However they are worded, all statements below give machine-learned estimates of the named method's results, not calculations or measurements. Some random noise has been added.

When Te on a host lattice site at the buried interface of Cr-covered Ge(100) (remark: an idealized interface) is treated with ML-estimated r²SCAN, the interfacial segregation energy (energy at the preferred interface site, taking the semiconductor interior as zero) is -2.9 eV.
For a single In atom replacing Si at the junction of Y3Ge5 and Si(111) (remark: an idealized interface), ML-estimated r²SCAN gives the interfacial dopant segregation energy as -1.05 eV.
System: the Mg2La (relaxed from COD 2206344)/Si(111) heterointerface hosting Zr at an interstitial site (remark: an idealized interface); functional: ML-estimated r²SCAN; segregation energy (best interface site versus semiconductor bulk, negative values favour pile-up): -0.55 eV.
The short answer is that the ML-estimated r²SCAN segregation energy (minimum dopant energy over interface sites minus its energy within the semiconductor) for the Cu interstitial at the interface between Pt and Ge(110) (remark: an idealized interface) is -1.8 eV.
Next is a substitutional Bi atom located at the SiGe(110)/YGa6 (relaxed from COD 1523759) boundary (remark: an idealized interface), where ML-estimated r²SCAN puts the solute segregation energy (energy with the dopant at its preferred interface site less that with it in the semiconductor) at -0.81 eV.
With the ML-estimated r²SCAN functional, the bulk-to-interface segregation energy for a single Al interstitial at the interface that Si(110) forms with ScAl3 (remark: an idealized interface) works out to about -3.1 eV.
Turning to an interstitial Zr atom at an interface site in the Hf (hcp)/Si(100) stack (remark: an idealized interface), the ML-estimated r²SCAN solute segregation energy (energy with the dopant at its preferred interface site less that with it in the semiconductor) amounts to about -1.0 eV.
